Rough figures, taken from calculations and perturbed at random

{"formula": "4H-SiC", "sg": "P63mc", "case": "As on Si's site next to S on C's site", "xc": "approximate HSE06", "(2+/1+) level relative to the valence band maximum [eV]": 1.77}
{"formula": "ferroelectric orthorhombic hafnium oxide", "case": "Sc–Mg defect pair (Sc_Hf–Mg_Hf)", "xc": "approximate HSE06", "remark": "the host may rearrange around Mg_Hf(0)", "pair binding energy (positive = bound) for neutral defects [eV]": 1.84}
{"formula": "wurtzite zinc oxide", "case": "Ge_i diffusion, 2+ charge state", "xc": "approximate r2SCAN", "remark": "In r2SCAN a form with the displaced host atom further from the guest, or the host further rearranged, lies up to 0.3 eV below the lowest compact form", "Em in the (0 0 1) plane [eV]": 0.82}
{"formula": "silicon-I", "case": "Te–Sn defect pair (Te_Si–Sn_Si)", "xc": "approximate HSE06", "pair binding energy (positive = bound) for Sn_Si× + Te_Si•• ⇌ (Sn_Si-Te_Si)•• [eV]": -0.21}
{"formula": "zinc-blende GaAs", "sg": "F-43m", "case": "Cu on Ga's site next to Mg on Ga's site", "xc": "approximate HSE06", "pair binding energy (positive = bound) for neutral defects [eV]": -0.31}
{"formula": "2H-molybdenum disulfide", "case": "vacancy–F defect pair (V_Mo–F_S)", "xc": "approximate HSE06", "remark": "F_S–v_Mo(-3) may not be converged; at or just beyond a band edge in HSE06", "(2−/3−) level's depth below the conduction band minimum [eV]": 0.08}
{"formula": "wurtzite aluminum nitride", "sg": "P63mc", "case": "S–Ge defect pair (S_N–Ge_Al)", "xc": "approximate HSE06", "(2+/0) level relative to the valence band maximum [eV]": 3.8}
{"formula": "alpha-alumina", "case": "Ge–Ga defect pair (Ge_Al–Ga_Al)", "xc": "approximate HSE06", "pair binding energy (positive = bound) for EF at midgap [eV]": 0.19}